Estimated by a model fitted to DFT

| formula | space group | case | functional | result |
|---|---|---|---|---|
| monoclinic hafnium zirconate (HfZrO4) | Pc, #7 | Lu_Hf-Be_Zr, ordered alloy | surrogate DFT-HSE06 | binding energy Eb for (Be_Zr–Lu_Hf)[+1] from Be_Zr[+1] + Lu_Hf[0] (energy cost of separating the pair) 1.33 eV |
| α-quartz silicon dioxide | P3221, #154 | O_i-Mg_Si | surrogate DFT-HSE06 | binding energy Eb for (Mg_Si–O_i)[+1] from Mg_Si[+1] + O_i[0] (energy cost of separating the pair) 2.7 eV |
| MgO | Fm-3m | I on O's site next to N on O's site | ML-estimated DFT-HSE06 | binding energy Eb for (I_O–N_O)[0] from I_O[+1] + N_O[-1] (energy cost of separating the pair) 0.6 eV |
| 4H-SiC | P63mc | F on C's site next to Ge on C's site | ML-DFT-HSE06 | binding energy Eb for (F_C–Ge_C)[+3] from F_C[+3] + Ge_C[0] (energy cost of separating the pair) 0.42 eV |